Properties predicted by machine learning (not first-principles results):

Ti8C3N2 (R-3m), (0001)-oriented surface; ML-DFT-r2SCAN; specific surface energy: 2.46 J m⁻²